Machine-learning estimates for real and hypothetical materials (not simulated directly).

formula, space group, functional, cohesion energy [eV atom⁻¹]
Ca₄Mn₃, "I4/mmm, No. 139", ML-r²SCAN, 2.51
GaScP, "P4/nmm, No. 129", ML-r²SCAN, 4.44
K₂PtAu₂, "C2/m, No. 12", ML-r²SCAN, 3.09
VIrAu, "Imm2, No. 44", ML-r²SCAN, 5.35
Ca₂Ag₃Sn₂, "C2/m, No. 12", ML-r²SCAN, 3.12
Ca₅Ga₅Ge₂Mo₂Os₂, "P-6, No. 174", ML-r²SCAN, 4.10
SrMgOS, "Pca2₁, No. 29", ML-r²SCAN, 4.77
Na₃HgBi, "P2₁/m, No. 11", ML-r2SCAN+rVV10, 1.73